Calculated results with some random noise added

Crystal	Space group	Case	Method	Remark	Result
low quartz (SiO2)	-	defect pair of substitutional carbon on the silicon site and substitutional carbon on the silicon site	approximate HSE06	the host may rearrange around C_Si–C_Si(-2); some electrons of C_Si–C_Si(-2) may be the host's own; some electrons of C_Si(-2) may be the host's own; the host may rearrange around C_Si(-2)	pairing energy (> 0 is attractive) for (C_Si–C_Si)^{2-} from C_Si^{2-} + C_Si^{0} 1.87 eV
ZnO	-	defect pair of substitutional magnesium on the zinc site and interstitial zinc	approximate HSE06	Mg_Zn–Zn_i(+2) has rearranged away from the named sites	pairing energy (> 0 is attractive) for (Mg_Zn–Zn_i)^{2+} from Mg_Zn^{0} + Zn_i^{2+} 0.23 eV
monoclinic ZrO2	P21/c	Hf on Zr's site next to interstitial O	approximate HSE06	-	(0/2-) defect level above the top of the valence band 2.76 eV
HfZrO4	Pc	P migration by the interstitial mechanism, ordered ferroelectric, charge +5	approximate r2SCAN	r2SCAN's barrier changed by -0.33 eV from the smaller supercell to the larger, so it may not be converged in the cell's size	migration energy barrier along the [1 0 0] direction 1.45 eV
α-Al2O3	-	defect pair of substitutional carbon on the oxygen site and substitutional yttrium on the aluminum site	approximate HSE06	the host may rearrange around C_O–Y_Al(+2)	(3+/2+) defect level above the top of the valence band 2.57 eV
monoclinic HfO2	P21/c	Al on Hf's site next to Sn on Hf's site	approximate HSE06	-	pairing energy (> 0 is attractive) for (Al_Hf–Sn_Hf)^{3-} from Al_Hf^{-} + Sn_Hf^{2-} 0.42 eV
InP	-	defect pair of substitutional nitrogen on the phosphorus site and substitutional tin on the indium site	approximate HSE06	-	pairing energy (> 0 is attractive) for (N_P–Sn_In)^{0} from N_P^{0} + Sn_In^{+} + e⁻ 0.15 eV
4H-SiC	No. 186	defect pair of carbon on the silicon site and an interstitial hydrogen atom	approximate HSE06	-	pairing energy (> 0 is attractive) for (C_Si–H_i)^{0} from C_Si^{0} + H_i^{0} 1.93 eV
Si	-	germanium-vacancy complex	approximate HSE06	-	pairing energy (> 0 is attractive) for (Ge_Si–V_Si)^{-} from Ge_Si^{0} + V_Si^{-} -0.05 eV
beta-Si3N4	-	defect pair of substitutional aluminum on the silicon site and silicon on the nitrogen site	approximate HSE06	Al_Si–Si_N(+4) may not be converged	(4+/2+) defect level above the top of the valence band 0.63 eV
AlN	-	defect pair of substitutional beryllium on the aluminum site and substitutional calcium on the aluminum site	approximate HSE06	-	pairing energy (> 0 is attractive) for Fermi energy at mid-gap -0.7 eV
GaN	-	defect pair of substitutional carbon on the nitrogen site and the gallium vacancy	approximate HSE06	C_N–v_Ga(0) can rearrange into a lower defect; C_N–v_Ga can rearrange into a lower defect	pairing energy (> 0 is attractive) for neutral pair from neutral constituents 2.78 eV
rutile GeO2	-	interstitial nickel diffusion, q=+2, unpaired electrons: 2	approximate HSE06	By the program's test, r2SCAN's top is a crossing of two electronic states, and not a smooth saddle	migration energy barrier along the [0 0 1] direction 0.83 eV
Mo	Im-3m	Cu migration by the vacancy mechanism, bcc, on Mo's site, paired with a vacancy of Mo	approximate r2SCAN	-	energy barrier for three-dimensional migration 1.15 eV
beta-Ga2O3	No. 12	defect pair of substitutional carbon on the oxygen site and substitutional zinc on the gallium site	approximate HSE06	the host may rearrange around C_O–Zn_Ga(+5); C_O–Zn_Ga(+5) may not be converged	pairing energy (> 0 is attractive) for (C_O–Zn_Ga)^{5+} from C_O^{4+} + Zn_Ga^{+} 4.32 eV
GaP	-	defect pair of substitutional cadmium on the gallium site and substitutional magnesium on the gallium site	approximate HSE06	-	pairing energy (> 0 is attractive) for (Cd_Ga–Mg_Ga)^{0} from Cd_Ga^{-} + Mg_Ga^{-} + 2 h⁺ -0.07 eV